Y2SnTe4 (space group C2/m); ML-DFT-r2SCAN; direction-averaged phonon thermal conductivity of the isotopically pure crystal at 300 K from the Boltzmann transport equation with r2SCAN: 1.03 W/m-K
amorphous Sb24Hf12Ge8Te56; ML-r2SCAN+D3 (remark: a learned potential made the glass); formation energy: -0.15 eV atom⁻¹
NaNpCl6 (space group C2/m, #12); ML-r2SCAN+rVV10; B0: 13.8 GPa
Sr2MnSn2O8 (space group C2/m, #12); ML-r2SCAN+U (remark: without LO-TO splitting); highest phonon wavenumber at q = 0 (without LO–TO splitting): 650 1/cm
Ni (111)/SiC (10−10) (4H type) interface; ML-r2SCAN+rVV10 with HSE06 band edges; n-type barrier height: 1.76 eV
ScPO2(SeO3)2 (space group P2/m), O vacancy; ML-DD-RSH-CAM (remark: further charges may be stable); charge-state transition level (-1/0) referenced to the VBM: 5.19 eV
Cs4K2Ti3Mn3S12 (space group Fddd, #70); ML-DFT-HSE06; predicted band gap: 2.82 eV
Ba(SeH)2·2H2O (space group C2/m, #12); ML-DFT-HSE06; predicted band gap: 4.25 eV
Y4Si3Bi8Se3S6 (space group Pm, #6); ML-DFT-HSE06; predicted band gap: 0.00 eV
Sr2CrO3 (space group Immm, #71), (130) facet, from the bulk band edges; ML-DFT-HSE06; ionization potential (IP): 3.55 eV
Tl (space group I4/mmm, #139), Au in dilute solid solution; ML-DFT-r2SCAN; solution energy relative to the elemental solute: 0.16 eV
VPd5Cu2 (space group I4/mmm, #139), (112) facet; ML-DFT-r2SCAN; E_surf: 1.77 J m⁻²
Bi3ScO6 (space group R-3, #148), H atom occupying an O lattice site, under the most favorable growth conditions for the defect; ML-r2SCAN with HSE06 band edges (remark: further charges may be stable); formation energy (EF = Eg/2): 0.65 eV
SrZn2P2 (space group P-3m1, #164); ML-DFT-HSE06; clamped-ion dielectric permittivity ε(∞): 9.1
Pb(001) on CeO2(111) (fluorite structure); ML-r2SCAN+rVV10 with HSE06 band edges; n-type barrier height: 0.85 eV
CaHg3Ti4O12 (space group R3, #146); ML-DFT-r2SCAN; rigidity modulus: 68 GPa
Ca2SrBi(CO3)4 (space group Cm, #8); ML-r2SCAN+U and HSE06; static relative permittivity: 12.0
P42/nmc ZrO2 (100)/Fm-3m K2Te (110) junction, coincidence cell 2; ML-r2SCAN+rVV10 (remark: this method failed a lab check); interface separation energy: 0.76 J m⁻²
LuGaO3 (space group P63cm, #185); ML-PBE0; static relative permittivity: 12.0
In2AlAs3 (space group Pmn21, #31), (110) facet; an ML model of the study of adsorption in HSE06+D4 (starting from r2SCAN+rVV10's structures); S* adsorption energy ΔE_ads (hybrid DFT, HSE06+D4): -0.18 eV
Cd3Hg3Te2C4S18 (space group Pm); ML-DFT-r2SCAN; r2SCAN electronic dielectric constant: 6.28
Nb6PtRu5 (space group Immm); ML-DFT-r2SCAN; heat of formation: -0.30 eV atom⁻¹
P6/mmm NbAu2 (10-10) on top of P42/mnm MnO2 (110); ML-r2SCAN+rVV10 with HSE06 band edges (remark: this method failed a lab check); n-type barrier height: 0.11 eV
YAlWO6 (space group P-31c, #163), absolute temperature 300 K; ML-DFT-r2SCAN; phonon thermal conductivity of the isotopically pure crystal: 6.3 W/m-K